Properties predicted by machine learning for known or invented materials (not calculations):

Crystal	Space group	Functional	mh* [m0]
HfF4 (hafnium fluoride)	I4_1/amd, tetragonal	ML-DFT-r2SCAN	3.5
AgLuF4	I4_1md, tetragonal	ML-DFT-r2SCAN	8.2
Mn2Cu3GeBi6O18	P2_1, monoclinic	ML-r²SCAN+U	6.8
NbO2Br2	C2/m	ML-r²SCAN+rVV10	2.03
CrB12I12	Pmn2_1, orthorhombic	ML-r²SCAN+rVV10	3.5
Sr2YNbO6 (strontium yttrium niobate)	Fmm2, orthorhombic	ML-DFT-r2SCAN	2.98
CsKAuBi	P-1, triclinic	ML-r²SCAN+rVV10	2.14
HgZn2Te3	Cc, monoclinic	ML-DFT-r2SCAN	0.48
TlSbH2Cl8	P-1, triclinic	ML-r²SCAN+rVV10	3.14
C10H14Cl2F5N3Ti	C2/c, monoclinic	ML-r²SCAN+rVV10	6.7
RbZnInAs2	C2/m	ML-r²SCAN+rVV10	0.55
Pb16H24MgN2O8	P-1, triclinic	ML-r²SCAN+rVV10	1.44
Li3Y6TaSb2O10	P-1, triclinic	ML-DFT-r2SCAN	0.54
KScSi2O6	C2/c, monoclinic	ML-DFT-r2SCAN	4.3
Sr3As2O	Pbam	ML-r²SCAN+rVV10	0.59
In3GaP4	P-43m	ML-r²SCAN+rVV10	0.50
CsRb12AgAu3I11	P4_2/nnm, tetragonal	ML-r²SCAN+rVV10	1.71
CuPO4	Cc	ML-r²SCAN+rVV10	3.6
ZnFeMo(PO4)3	R3c, rhombohedral	ML-r²SCAN+U	5.7
K3ScBr6	P2_1/c, monoclinic	ML-r²SCAN+rVV10	9.4
Mn3GeCl8	R-3m	ML-r²SCAN+rVV10	3.8
alpha-hexalithium uranate	-	ML-DFT-r2SCAN	4.1
Zn3PI3	P1, triclinic	ML-r²SCAN+rVV10	0.71
Ag2CdSiSe3S	Cm, monoclinic	ML-DFT-r2SCAN	0.86
Na3ScP2	P2_1/c, monoclinic	ML-DFT-r2SCAN	1.73
ZnSO4 (zinc(II) sulfate)	P3m1, trigonal	ML-DFT-r2SCAN	3.01
HfSnTe3	Pnma, orthorhombic	ML-r²SCAN+rVV10	0.58
C12H14Cu3N16S6	P-1, triclinic	ML-r²SCAN+rVV10	9.5
Cs2IrBr4F2	C2/m, monoclinic	ML-r²SCAN+rVV10	3.6
CsHfAgH6	P-62m, hexagonal	ML-DFT-r2SCAN	1.20
La2GeCl2	P-3m1, trigonal	ML-r²SCAN+rVV10	1.82
C4H13Cl2N5O2	P1, triclinic	ML-DFT-r2SCAN	9.7